Values estimated by a neural network for real and hypothetical materials (not calculations).

1. NiSr₂F₆ (space group I4/mmm, tetragonal): ML-DFT (r2SCAN) transverse sound speed 2.89 km/s
2. Ta₄Nb₃Al₂Rh₆Au (space group C2, monoclinic): ML-DFT (r2SCAN) transverse sound speed 2.63 km/s
3. C₇H₅O₂I (space group P2₁, monoclinic): ML-r2SCAN+rVV10 transverse sound speed 1.54 km/s
4. LaGe₅Pd₂ (space group Immm, orthorhombic): ML-DFT (r2SCAN) transverse sound speed 1.94 km/s
5. Mg₂RbBi (space group P2₁/m, monoclinic): ML-r2SCAN+rVV10 transverse sound speed 1.64 km/s
6. C₁₀H₈I₂CdN₂ (space group Pban, orthorhombic): ML-r2SCAN+rVV10 transverse sound speed 1.34 km/s
7. LaCu7Zn5 (space group Imm2): ML-DFT (r2SCAN) transverse sound speed 2.00 km/s
8. TiNbGe₂ (space group P4/mmm, tetragonal): ML-DFT (r2SCAN) transverse sound speed 3.11 km/s
9. Mn₁₄AlZnN₄ (space group P1̄, triclinic): ML-DFT (r2SCAN) transverse sound speed 3.57 km/s
10. Ba3AlSb3 (space group Pnma): ML-r2SCAN+rVV10 transverse sound speed 1.89 km/s
11. Sc₄ZnGaN₂ (space group P6̄m2, hexagonal): ML-DFT (r2SCAN) transverse sound speed 3.89 km/s
12. La3SnAg2Ga3 (space group P-62m): ML-DFT (r2SCAN) transverse sound speed 2.03 km/s
13. Pd₈Al₂Pb (space group C2/m, monoclinic): ML-DFT (r2SCAN) transverse sound speed 1.94 km/s
14. Sr₂NO₄Cl (space group Pbcm, orthorhombic): ML-DFT (r2SCAN) transverse sound speed 2.62 km/s
15. barium hexafluorosilicate (space group P1̄, triclinic): ML-DFT (r2SCAN) transverse sound speed 2.42 km/s
16. SrBi₄Al₄TiO₁₅ (space group Cmmm, orthorhombic): ML-DFT (r2SCAN) transverse sound speed 3.57 km/s
17. La₃S₂ (space group R3̄m, rhombohedral): ML-DFT (r2SCAN) transverse sound speed 2.23 km/s
18. TaRhIn (space group P-62m): ML-DFT (r2SCAN) transverse sound speed 2.34 km/s
19. Hf₆Ga₂Al (space group P1̄, triclinic): ML-DFT (r2SCAN) transverse sound speed 2.37 km/s
20. In2SiTe (space group I-42d): ML-r2SCAN+rVV10 transverse sound speed 2.08 km/s
21. Sr₂NiRh₄Ga₃ (space group P4̄m2, tetragonal): ML-DFT (r2SCAN) transverse sound speed 2.23 km/s
22. HfTa₃Ge₂ (space group Fmm2, orthorhombic): ML-DFT (r2SCAN) transverse sound speed 2.92 km/s
23. La3Mg2Pd2Si4 (space group Immm): ML-DFT (r2SCAN) transverse sound speed 2.90 km/s
24. PbY₈Ta₃O₂₁ (space group P2₁, monoclinic): ML-DFT (r2SCAN) transverse sound speed 3.35 km/s
25. MnAg (space group P4/mmm): ML-DFT (r2SCAN) transverse sound speed 2.05 km/s
26. Cd₂ZrTiGe₂O₁₀ (space group P1̄, triclinic): ML-DFT (r2SCAN) transverse sound speed 3.19 km/s
27. Ta₆Ti₂NbP₄N₂ (space group I4mm, tetragonal): ML-DFT (r2SCAN) transverse sound speed 3.17 km/s
28. La2CaTe4 (space group P-4m2): ML-r2SCAN+rVV10 transverse sound speed 1.99 km/s
29. Cu₂InGaSe₂S₂ (space group P1, triclinic): ML-DFT (r2SCAN) transverse sound speed 2.39 km/s
30. SrRuIrP₂ (space group I4̄m2, tetragonal): ML-DFT (r2SCAN) transverse sound speed 2.49 km/s
31. FeGaPtAl (space group F4̄3m, cubic): ML-DFT (r2SCAN) transverse sound speed 2.31 km/s
32. DyMg₂Zn₉ (space group R3̄m, rhombohedral): ML-DFT (r2SCAN) transverse sound speed 2.58 km/s